Approximate values from a learned model for materials that may not exist (not first-principles results):

formula & symmetry & case & method & remark & result \\
\hline
CaMg5Au2 & Immm & (110) surface & ML-r2SCAN & - & workfunction 3.27 eV \\
a-La$_2$O$_3$-TeO$_2$ (molar ratio 72.4:27.6) & - & - & ML-r2SCAN+rVV10 & a learned potential made the glass & mass density (ρ) 6.08 g/cm³ \\
cubic KCl(100)/trigonal BaMg$_2$Sb$_2$(10$\bar{1}$1) heterointerface & - & - & ML-r2SCAN+rVV10 with HSE06 band edges & - & valence band step from BaMg$_2$Sb$_2$ to KCl -4.57 eV \\
BaMg$_4$SnGe$_3$Pt$_{10}$Rh$_2$(211) surface & P1 & - & ML-r2SCAN & - & workfunction 4.10 eV \\
Mg8RhAg2 & C2/m & (201) surface & an ML model of the study of adsorption in HSE06+D4 (starting from r2SCAN's structures) & - & energy of adsorption of OH from the D4-corrected HSE06 hybrid functional -1.86 eV \\
amorphous Te67Ge14Nb11Al8 oxide & - & - & ML-r2SCAN & a learned potential made the glass & static k value 18.5 \\
hexagonal Os(10$\bar{1}$1) contact to cubic RbHgF$_3$(100) & - & - & ML-r2SCAN+rVV10 with HSE06 band edges & this method failed a lab check & E$_c$ − E$_F$ at the interface 0.23 eV \\
a-Si$_{0.83}$Zr$_{0.17}$O$_{0.51}$N$_{0.99}$ & - & - & ML-r2SCAN+rVV10 & a learned potential made the glass & mass density (ρ) 3.37 g/cm³ \\
SnNi$_{13}$ & Fm$\bar{3}$c & - & ML-r2SCAN & - & estimated energy band gap 0.00 eV \\
monoclinic TiO(201) contact to rhombohedral TlBiTe$_2$(10$\bar{1}$4) & - & - & ML-r2SCAN+rVV10 with HSE06 band edges & this method failed a lab check & E$_c$ − E$_F$ at the interface -0.48 eV \\
La$_2$CoCrO$_6$ & R$\bar{3}$ & - & ML-r2SCAN+U & - & G 90 GPa \\
YSiO & P4/nmm & (112) surface & ML-RPBE & - & E$_{ad}$ of N using RPBE -0.33 eV \\
Cu2NiAs & Cmcm & (010) surface & ML-BEEF-vdW, on RPBE's structures & - & H adsorption energy (BEEF-vdW) -0.01 eV \\
Pb(111) on fluorite-type BaF$_2$(111) & - & - & ML-r2SCAN+rVV10 & this method failed a lab check & interfacial cleavage energy 0.29 J/m² \\
Ti$_{13}$Ta$_3$N$_{16}$ & Pm$\bar{3}$m & neutral Ta monovacancy (V$_{\mathrm{Ta}}$), Ta-rich limit & ML-r2SCAN & - & formation enthalpy 0.42 eV \\
Pt(001) on valentinite-type Sb$_2$O$_3$(100) & - & - & ML-r2SCAN+rVV10 & this method failed a lab check & interfacial cleavage energy 1.09 J/m² \\
β-Al$_{1.25}$In$_{0.5}$Ga$_{0.25}$O$_3$/β-Ga$_{1.75}$In$_{0.25}$O$_3$ (substrate: β-Al$_{0.5}$In$_{0.5}$GaO$_3$(010)) & - & - & an ML model of a dielectric-dependent hybrid with spin–orbit coupling & this method failed a lab check & conduction band step from β-Al$_{1.25}$In$_{0.5}$Ga$_{0.25}$O$_3$ to β-In$_{0.25}$Ga$_{1.75}$O$_3$ -0.63 eV \\
Cd$_4$TeSe$_3$ & R3m & Cd diffusion via vacancies, ion charge: 2, path: the easiest & ML-r2SCAN+rVV10 on a learned potential's paths & - & diffusion energy barrier 0.81 eV \\
a-SnO$_2$-In$_2$O$_3$-HfO$_2$-WO$_3$ (molar ratio 77:7:10.7:5.3) & - & - & ML-r2SCAN with HSE06's shift & a learned potential made the glass; this method failed a lab check & estimated E$_{Tauc}$ 2.80 eV \\
Ba2Ca5InPd8 & F-43m & - & ML-r2SCAN & - & estimated energy band gap 0.00 eV \\
single-layer ZrS$_2$ in contact with TiN(110) & - & - & ML-r2SCAN+rVV10 with HSE06 band edges & this method failed a lab check & E$_c$ − E$_F$ at the interface 0.32 eV \\
a-B$_2$O$_3$-P$_2$O$_5$-Al$_2$O$_3$ (molar ratio 46:27:27) & - & - & ML-r2SCAN+rVV10 & a learned potential made the glass & mass density (ρ) 2.22 g/cm³ \\
NiPt$_2$ & Pnma & neutral Ni monovacancy (V$_{\mathrm{Ni}}$), Ni-rich limit & ML-r2SCAN & - & formation enthalpy 1.15 eV \\
magnesium carbonate (MgCO$_3$) & Pnma & Mg diffusion via vacancies, ion charge: 2, path: the easiest & ML-HSE06 on a learned potential's paths & - & diffusion energy barrier 1.55 eV \\